Properties predicted by machine learning for possibly hypothetical materials (not calculations)

Task: estimate the ML-r2SCAN+rVV10 result for amorphous Ge₁₇Sb₂₃Te₄₁Se₁₉ (remark: a learned potential made the glass).
Answer: Young's modulus 20.6 GPa

Q: What does ML-r2SCAN+rVV10 give for amorphous 83HfO₂-17P₂O₅ (mol%) (remark: a learned potential made the glass)?
A: The Young's modulus is 104 GPa.